Estimates for ideal, clean interfaces

{"compound": "Ni₃Sn₄ (100) covered by Pd₄S (001)", "method": "ML-estimated r²SCAN+rVV10", "work of separation [J/m²]": 3.6}